Surrogate-model predictions

Calculations on the Ba_Hf-Fe_i complex in baddeleyite-type HfO2 with estimated HSE06 yield a pair binding energy (Ba_Hf²⁻ + Fe_i³⁺ → (Ba_Hf-Fe_i)⁺, positive = bound) of 2.07 eV.